# Output of a DFT surrogate for possibly hypothetical materials (not calculations)

With ML-r²SCAN, we obtain for Ag2Au7 (Im-3m) a ΔH_f of -0.02 eV per atom.
Calculations on CrZnP (Pnma, No. 62) with ML-r²SCAN yield a ΔH_f of -0.25 eV per atom.
Calculations on Nb6CuB9Pd6 (C2/m, No. 12) with ML-r²SCAN yield a ΔH_f of -0.57 eV per atom.
With ML-r²SCAN, we obtain for Mn2Sn2Ge2Ir3Rh (C2/m, No. 12) a ΔH_f of -0.35 eV per atom.
Calculations on Mn2Bi4IrRhS16 (I4mm, No. 107) with ML-r²SCAN yield a ΔH_f of -0.41 eV per atom.
Calculations on Cs2AgO(NO3) (Pca21, No. 29) with ML-r²SCAN yield a ΔH_f of -0.93 eV per atom.
Calculations on Y6Al2Pt3C4 (I4/m) with ML-r²SCAN yield a ΔH_f of -0.75 eV per atom.
With ML-r2SCAN+D4, we obtain for Ir4Ge2W3 (P-3m1, No. 164) a ΔH_f of -0.10 eV per atom.
Calculations on Ti4ZnSi4Au3 (F-43m) with ML-r²SCAN yield a ΔH_f of -0.45 eV per atom.
With ML-r²SCAN, we obtain for Re7Ir (Pm, No. 6) a ΔH_f of -0.07 eV per atom.
Calculations on K2TlH2IO6·4H2O (P-1, No. 2) with ML-r²SCAN yield a ΔH_f of -1.05 eV per atom.
With ML-r²SCAN, we obtain for KZr4AlC2O2 (P63/mmc, No. 194) a ΔH_f of -1.58 eV per atom.
With ML-r²SCAN, we obtain for Cu5Al9TiS20 (Cm) a ΔH_f of -1.05 eV per atom.
With ML-r²SCAN, we obtain for ScCu2Si3Au12 (P-1, No. 2) a ΔH_f of -0.13 eV per atom.
With ML-r2SCANh, we obtain for Cu16Si15SbSe16S16 (P1, No. 1) a ΔH_f of -0.47 eV per atom.
Calculations on NaTlCaLu4O8 (P2/c, No. 13) with ML-r²SCAN yield a ΔH_f of -3.17 eV per atom.
With ML-r²SCAN, we obtain for Y2Co2As (Cmmm, No. 65) a ΔH_f of -0.64 eV per atom.
Calculations on MnRuSn (C2/m, No. 12) with ML-r²SCAN yield a ΔH_f of -0.12 eV per atom.
Calculations on YEr3Si6Ge2Ir6Au2 (P-62m, No. 189) with ML-r²SCAN yield a ΔH_f of -0.94 eV per atom.
With ML-r2SCAN+U, we obtain for FeSbO3 (Cm, No. 8) a ΔH_f of -1.52 eV per atom.
Calculations on Ga2Te3 (gallium sesquitelluride) (Cc, No. 9) with ML-r2SCAN+rVV10 yield a ΔH_f of -0.38 eV per atom.
Calculations on Y3Mg4Si2IrPd3 (Pmc21, No. 26) with ML-r²SCAN yield a ΔH_f of -0.76 eV per atom.
Calculations on AgScGeS3 (Cmcm) with ML-r2SCANh yield a ΔH_f of -1.00 eV per atom.
With ML-r²SCAN, we obtain for Sc4Hf2C3S3 (C2/c, No. 15) a ΔH_f of -1.58 eV per atom.
Calculations on VCr2Pd8 (C2/m, No. 12) with ML-r²SCAN yield a ΔH_f of -0.18 eV per atom.
With ML-r²SCAN, we obtain for Ti4Cu8Ga3Sn (Pm-3m, No. 221) a ΔH_f of -0.24 eV per atom.
With ML-r²SCAN, we obtain for NaLiTlF5 (C2/c) a ΔH_f of -2.55 eV per atom.
With ML-r²SCAN, we obtain for Ni5Pt6Al (C2/m, No. 12) a ΔH_f of -0.31 eV per atom.
Calculations on CoNi3Ge4 (Pm, No. 6) with ML-r²SCAN yield a ΔH_f of -0.21 eV per atom.
With ML-r2SCAN+rVV10, we obtain for C12H11N3O2 (P-1) a ΔH_f of -0.10 eV per atom.
With ML-HSE06+D3, we obtain for Tl8CdTe2Se4 (I-4, No. 82) a ΔH_f of -0.35 eV per atom.
With ML-r²SCAN, we obtain for PdZn2In (Pnma, No. 62) a ΔH_f of -0.31 eV per atom.